Properties predicted by machine learning for real and hypothetical materials (not simulated directly).

Sb2Se3(100)/MgCl2(0001) | ML-r2SCAN+rVV10 with HSE06 band edges | VBO (Sb2Se3 − MgCl2): 3.60 eV
Fm-3m LiF(100) on P-3m1 ZrS2(0001) | ML-r2SCAN+rVV10 with HSE06 band edges | VBO (LiF − ZrS2): -2.53 eV